Formula, Functional, Interface spacing [Å]
fluorite-structured NiSi2 (111) covered by Ir (111), ML-r²SCAN+rVV10, 1.86
rock salt-structured ScN (001) covered by Pd (001), ML-r²SCAN+rVV10, 2.20
rutile-structured OsO2 (110) covered by CuZn (110), ML-r²SCAN+rVV10, 1.38
fluorite-structured NiSi2 (111) covered by Ca (001), ML-r²SCAN+rVV10, 1.98
rhenium trioxide-structured ReO3 (110) covered by Re (0001), ML-r²SCAN+rVV10, 1.28
TiSi-terminated Mn5Si3-structured Ti5Si3 (0001) covered by Sr (111), ML-r²SCAN+rVV10, 2.42
zabuyelite-structured Li2CO3 (001) covered by Sb (0001), ML-r²SCAN+rVV10, 3.22
Si-terminated X1 oxyorthosilicate-structured La2SiO5 (010) covered by Bi (0001), ML-r²SCAN+rVV10, 2.35
Si-terminated W5Si3-structured Mo5Si3 (110) covered by Fe (110), ML-r²SCAN+rVV10, 1.63
orthorhombic perovskite-structured YAlO3 (001) covered by Os (0001), ML-r²SCAN+rVV10, 1.98
Ba(110) on V2C(110) (ζ-Fe2N structure), ML-r²SCAN+rVV10, 2.14
V(110) on W-ended W2B(001) (CuAl2 structure), ML-r²SCAN+rVV10, 2.11
orthorhombic perovskite-structured NaTaO3 (120) covered by Cu3Au (111), ML-r²SCAN+rVV10, 1.85
fluorite-structured PbF2 (110) covered by CuZn (110), ML-r²SCAN+rVV10, 2.43
tungsten carbide-structured MoC (10−10) covered by Pd (001), ML-r²SCAN+rVV10, 1.68
orthorhombic perovskite-structured CaTiO3 (100) covered by Ag (111), ML-r²SCAN+rVV10, 2.26
rock salt-structured TaC (001) covered by Pt (111), ML-r²SCAN+rVV10, 2.21
K(110) on PtCoO2(11−20) (delafossite structure), ML-r²SCAN+rVV10, 1.70
β-NaFeO2-structured MgSiN2 (100) covered by Ir (001), ML-r²SCAN+rVV10, 1.93
Na(110) on NaTaO3(001) (orthorhombic perovskite structure), ML-r²SCAN+rVV10, 1.37
anti-anatase-structured Mo2N (100) covered by Cu3Au (111), ML-r²SCAN+rVV10, 2.26
C49-structured HfSi2 (111) covered by Au (001), ML-r²SCAN+rVV10, 1.55
HfO2 (101) (tetragonal zirconia type) covered by TiN (001), ML-r²SCAN+rVV10, 1.97
rutile-structured ZnF2 (100) covered by Pb (111), ML-r²SCAN+rVV10, 2.84